Estimates, from a fitted model

For each compound: ML-estimated band gap [eV]; ML-estimated characteristic Debye temperature [K]
NaIn0.7Fe0.3O2 2.64 440
CuFe2Si2H4O10 2.95 530
TlAsP2Se6 1.80 160
Cu0.92Na0.08InTe2 1.01 190
Cs2DyCu3Te3.52Se0.48 1.32 170
CsTiWO6 3.18 350
ScCuSr0.006Ca0.024O2 3.96 450
Na1.84K0.16CaC2O6 6.23 440
Y2Te2Se2O13 3.92 310
La0.75Nd0.25VO4 3.41 380
Ag2CoGeS4 1.93 240
Sm2Ni0.95Ba0.05O4 3.38 390
SbAl2O4 3.82 460
LaCl2.55O0.45 5.87 230
GaLa4SbS9 2.27 270
CrTeS4 1.03 250